Estimates for ideal, clean interfaces

L12 ThRh₃ (111) on bcc V (100) was studied in ML-estimated r2SCAN+rVV10, where its work of separation (WoS) equals 4.39 J m⁻².

Within ML-estimated r2SCAN+rVV10, fcc Pd (111) on cubic Mo₃Ga (110) is found to have a work of separation (WoS) of 4.74 J m⁻².

Within ML-estimated r2SCAN+rVV10, Cmc21 WP2(021) on Pnma Co2Si(001) is found to have a work of separation (WoS) of 3.29 J m⁻².

fcc Pt (111) on tetragonal Ta₅Ge₃ (101) was studied in ML-estimated r2SCAN+rVV10, where its work of separation (WoS) equals 5.35 J m⁻².

trigonal Ti₂O (101̄0) on tetragonal Zr₅Te₄ (110) was studied in ML-estimated r2SCAN+rVV10, where its work of separation (WoS) equals 2.53 J m⁻².

anti-ThCr2Si2-type Gd₂BiO₂ (101) on orthorhombic Pt₃Ge₂ (101) was studied in ML-estimated r2SCAN+rVV10, where its work of separation (WoS) equals 1.51 J m⁻².

Within ML-estimated r2SCAN+rVV10, orthorhombic PtSi (011) on rhombohedral NaErS₂ (0001) (remark: this method failed a lab check: work of separation) is found to have a work of separation (WoS) of 0.62 J m⁻².

Cu (001) bonded to C (001) (diamond structure) was studied in ML-estimated r2SCAN+rVV10 (remark: this method failed its lab check), where its interfacial cleavage energy equals 2.62 J m⁻².

Within ML-estimated r2SCAN+rVV10, cubic ScSe (100) on cubic TiW (111) [bcc (111)] is found to have a work of separation (WoS) of 2.14 J m⁻².

tetragonal Sr₃SiO₅ (100) on orthorhombic InPO₄ (010) was studied in ML-estimated r2SCAN+rVV10, where its work of separation (WoS) equals 1.11 J m⁻².

Within ML-estimated r2SCAN+rVV10, P63/mmc Lu(10-10) on Fm-3m NiO(100) (remark: this method failed a lab check: work of separation) is found to have a work of separation (WoS) of 1.37 J m⁻².

hexagonal Hf₂S (0001) on tetragonal Bi₂O₂Se (101) was studied in ML-estimated r2SCAN+rVV10 (remark: this method failed a lab check: work of separation), where its work of separation (WoS) equals 3.92 J m⁻².

tetragonal TiAl (110) on cubic TaC (100) was studied in ML-estimated r2SCAN+rVV10, where its work of separation (WoS) equals 2.5 J m⁻².

I4/mmm In(101) on P21/c MoO2(10-1) was studied in ML-estimated r2SCAN+rVV10, where its work of separation (WoS) equals 0.86 J m⁻².

Within ML-estimated r2SCAN+rVV10, rhombohedral HgIn (011̄2) on cubic Ni₃Ge (100) is found to have a work of separation (WoS) of 3.04 J m⁻².

tetragonal TiGa₃ (001) on cubic TmMg (100) was studied in ML-estimated r2SCAN+rVV10, where its work of separation (WoS) equals 3.22 J m⁻².

Within ML-estimated r2SCAN+rVV10, cubic ScAl₃ (110) on cubic Li₂AgSb (110) (remark: this method failed a lab check: work of separation) is found to have a work of separation (WoS) of 1.48 J m⁻².

Within ML-estimated r2SCAN+rVV10, hexagonal Nb₂AlC (0001) on hexagonal NiAs (101̄1) is found to have a work of separation (WoS) of 4.35 J m⁻².

Within ML-estimated r2SCAN+rVV10, cubic FeS₂ (100) on rhombohedral NaLuS₂ (101̄4) is found to have a work of separation (WoS) of 0.93 J m⁻².

hexagonal V₂AlC (0001) on tetragonal GeO₂ (100) was studied in ML-estimated r2SCAN+rVV10 (remark: this method failed a lab check: work of separation), where its work of separation (WoS) equals 4.18 J m⁻².

fcc Ag (110) on monoclinic Nb₂O₅ (001) was studied in ML-estimated r2SCAN+rVV10 (remark: this method failed a lab check: work of separation), where its work of separation (WoS) equals 0.58 J m⁻².

Fm-3m HfN(100) on Pm-3m KTaO3(110) was studied in ML-estimated r2SCAN+rVV10 (remark: this method failed a lab check: work of separation), where its work of separation (WoS) equals 1.84 J m⁻².

loellingite FeAs₂ (010) on rosiaite-type PbSb₂O₆ (101̄1) was studied in ML-estimated r2SCAN+rVV10, where its work of separation (WoS) equals 1 J m⁻².

cubic HfO₂ (111) on rhombohedral B₆P (0001) was studied in ML-estimated r2SCAN+rVV10, where its work of separation (WoS) equals 2.18 J m⁻².